Read every value below as a machine-learned estimate of what the stated method would give, not as a calculation or measurement. Some random noise has been added.

For an empty In lattice site immediately neighbouring the P_As substitutional defect in InGaAs2 (P-4m2) (remark: all defects neutral), the ML-predicted HSE06 defect-defect binding energy is about 0.1 eV.
For a defect pair in BAs (F-43m) with the Mn_B substitutional defect next to the Cu_i defect (remark: all defects neutral), we find the ML-predicted HSE06 pairwise binding energy to be 2.4 eV.
The entry for the Pd interstitial directly beside O occupying one N site in AlN records the ML-predicted HSE06 binding energy (separated minus paired, all defects neutral) as 2.1 eV.
For a single vanadium interstitial immediately neighbouring Zn at an interstitial site in α-quartz SiO2, the neutral-pair binding energy at the ML-predicted HSE06 level of theory is 1.0 eV.
Based on ML-predicted HSE06, the association energy (energy released on pairing, with all species neutral) for Re on the In sublattice in the first coordination shell of an interstitial Na atom in In2O3 (Ia-3) is estimated at about -0.47 eV.
When a single W interstitial adjacent to the As_Zr substitutional defect in ZrSiO4 (I41/amd) (remark: all defects neutral) is treated with ML-predicted HSE06, the pair binding energy is about 3.6 eV.
For monoclinic HfO2 containing interstitial Cu and Ca occupying one Hf site as nearest neighbours (remark: all defects neutral), we find the ML-predicted HSE06 defect-defect binding energy to be about 5.4 eV.
According to ML-predicted HSE06, the pairwise binding energy for BeO (P63mc) with an interstitial Co atom sitting right next to the Sr_Be substitutional defect (remark: all defects neutral) equals 0.5 eV.
We consider substitutional O on the Te site directly beside Na at an interstitial site in zinc-blende CdTe, for which the ML-predicted HSE06 neutral complex binding energy is about 0.7 eV.
The entry for a single Al interstitial immediately neighbouring Au at a site normally held by Sn in SnO2 (P42/mnm) records the ML-predicted HSE06 binding energy (cost of moving the two defects far apart, all species neutral) as about 3.5 eV.
Going by ML-predicted HSE06, the neutral binding energy (referenced to the two isolated neutral defects, positive if pairing is favoured) for one Te atom in place of a host O atom and a single Zn interstitial in adjacent positions in the β-Ga2O3 lattice should be about -0.8 eV.
The value we adopt for the ML-predicted HSE06 pairwise binding energy of one Al atom in an interstitial position with the Se vacancy as its nearest neighbour in ZnSe (remark: all defects neutral) is about 2.7 eV.
ML-predicted HSE06 | one Ta atom in an interstitial position and P at a site normally held by B side by side in cubic BN | defect-pair binding energy (all species neutral, positive for attraction) | 0.4 eV
According to ML-predicted HSE06, the binding energy (cost of moving the two defects far apart, all species neutral) for hexagonal La2O3 with interstitial Cl sitting right next to the Zr_i defect equals 4.3 eV.
Note on Bi substituting for S and C substituting for S on neighbouring sites in ZnS (remark: all defects neutral): defect-defect binding energy with ML-predicted HSE06 is 1.83 eV.
Q: What is the ML-predicted HSE06 binding energy (cost of moving the two defects far apart, all species neutral) for tetragonal SrTiO3 containing a single Li interstitial and Bi at a site normally held by O as nearest neighbours? A: 1.5 eV.
Our ML-predicted HSE06 estimate of the binding energy (neutral pair relative to its separate neutral parts, positive if bound) for an interstitial Hf atom directly beside a single H atom replacing N in BN (P63/mmc) is about 3.91 eV.
The ML-predicted HSE06 value of the pair binding energy (energy of the isolated neutral defects minus that of the neutral pair) for rhombohedral LaAlO3 containing Mn on the La sublattice and Sb occupying one Al site as nearest neighbours is about 1.4 eV.
